# Learned estimates of DFT results for possibly hypothetical materials (not calculations)

At the ML-DFT-r2SCAN level, Sr4Li4O11 (space group R3m) shows a shear modulus of 37 GPa.
According to ML-DFT-r2SCAN, Mg7Gd3Si3Ge2 (space group P4/nmm) has a shear modulus of 50 GPa.